- Rb4PbP2Se8 (Ibam, no. 72): ML-r2SCANh (remark: without LO-TO splitting) highest-frequency Γ mode without LO–TO splitting 456 1/cm
- Pb0.5Sr0.5SnO3/BaTi0.5Zr0.5O3 heterostructure on KTaO3(001): an ML model of a dielectric-dependent hybrid + SOC (remark: this method failed a lab check) valence band offset ΔEv (positive if lower in BaZr0.5Ti0.5O3) 0.6 eV
- N in Co at 600 K: ML-r²SCAN free energy of grain boundary segregation -0.6 eV
- film of TiB2(0001) (P6/mmm) on CuAlO2(10-10) (P63/mmc): ML-r2SCAN+rVV10 with HSE06 band edges (remark: this method failed a lab check) electron barrier height 1.5 eV
- Si16H12Nb2O (P1): ML-r2SCAN+rVV10 mh* 1.5 mₑ
- P4/nmm LaCuOS(001) on R-3m Tl2O(0001): ML-r2SCAN+rVV10 (remark: this method failed a lab check) ideal work of separation (W_sep) 0.8 J/m2
- YGe(001) (Cmcm)/Tb(0001) (P63/mmc): ML-r2SCAN+rVV10 (remark: this method failed a lab check) ideal work of separation (W_sep) 2.2 J/m2
- Si6O2N (P-31m), (2-1-11) surface: ML-r²SCAN E_vac − EF 4.8 eV
- NiV2Te6 (R-3m, no. 166): ML-r2SCAN+rVV10 ωp 2.3 eV
- Al(111) (Fm-3m)/Sr2TiO4(001) (I4/mmm): ML-r2SCAN+rVV10 (remark: this method failed a lab check) ideal work of separation (W_sep) 1.1 J/m2
- amorphous La57Al26Si17 oxide: an ML model of a learned potential density ρ 5.0 g/cc
- stack of two Hf2PTe2 monolayers: ML-r2SCAN+rVV10 (remark: this method failed a lab check) work of adhesion (Wad) 0.36 J/m2